About these data: all values are estimated by a machine-learned model of the named method and are neither calculated nor measured. Some random noise has been added.

According to surrogate r2SCAN, the solute segregation energy (energy with the dopant at its preferred interface site less that with it in the semiconductor) for Sb at a site normally held by Si at the interface of Si (110) with an overlayer of Hf2Au (relaxed from COD 1510176) (remark: an idealized interface) equals about -1.5 eV.
If surrogate r2SCAN is used for YCu5 (relaxed from COD 2106139) on Si (100) with a single Sc interstitial at the interface (remark: an idealized interface), the resulting segregation energy (energy change on moving the dopant from inside the semiconductor to its most stable interface site) is about -2.46 eV.
Surrogate r2SCAN predicts the interface segregation energy for the Sb-on-Ge substitution at the Ge (110) face beneath a layer of LaSi (FeB type) (remark: an idealized interface) to be about -1.5 eV.
In surrogate r2SCAN, the bulk-to-interface transfer energy (dopant energy at the best interface site minus that in the semiconductor) associated with one F atom in an interstitial position at the interface that Si (111) forms with Ni5Ga3 (remark: an idealized interface) is -2.4 eV.
Evaluating the segregation energy (energy change on moving the dopant from inside the semiconductor to its most stable interface site) for an interstitial Al atom located at the SiGe3 (001)/amorphous ZrO1.71N0.19 boundary (remark: an idealized interface; a learned potential made the glass) with surrogate r2SCAN gives about -5.0 eV.
In surrogate r2SCAN, the interface segregation energy (referenced to the dopant inside the semiconductor, negative if the best interface site attracts it) associated with the Ni interstitial sitting between the amorphous La0.6Al0.4O1.5 film and the Ge (100) surface (remark: an idealized interface; a learned potential made the glass) is -1.3 eV.
At the surrogate r2SCAN level, the segregation energy (best interface site versus semiconductor bulk, negative values favour pile-up) for an interface between Li and SiGe (100) containing an extra Ti atom between lattice sites (remark: an idealized interface) is about -0.8 eV.
The solute segregation energy (energy with the dopant at its preferred interface site less that with it in the semiconductor) obtained with surrogate r2SCAN for Sn on the Si sublattice at the junction of BaGe6 (relaxed from COD 4341768) and Si (100) (remark: an idealized interface) is about -0.80 eV.
Estimated solute segregation energy (energy with the dopant at its preferred interface site less that with it in the semiconductor) for a single C atom replacing Si at the plane of contact between WB2 and Si (111) (remark: an idealized interface) (surrogate r2SCAN): -1.0 eV.
At the surrogate r2SCAN level, the energy of segregation (dopant at the optimal interface site minus dopant in the semiconductor) for one Mg atom in place of a host Si atom at the Si (110) face beneath a layer of VSi2 (CrSi2 type) (remark: an idealized interface) is -2.88 eV.
Note on the ScPt3 (relaxed from COD 1523300)/Si (111) interface with interstitial Mn (remark: an idealized interface): dopant segregation energy (best interface site relative to the semiconductor interior, negative if the interface is preferred) with surrogate r2SCAN is -1.41 eV.
[surrogate r2SCAN] The best-site segregation energy for substitutional Sn at the interface of WN (WC type) on Si (110) (remark: an idealized interface) is -0.5 eV.
In surrogate r2SCAN, the bulk-to-interface transfer energy (dopant energy at the best interface site minus that in the semiconductor) associated with Te on a host lattice site at the junction of V3Ge and Si (111) (remark: an idealized interface) is about -0.9 eV.
